amorphous In2O3-SiO2-Ga2O3-TiO2 (molar ratio 19.6:36.5:15.5:28.4) by ML-r²SCAN+rVV10 (remark: a learned potential made the glass) → density 4.56 g/cm^3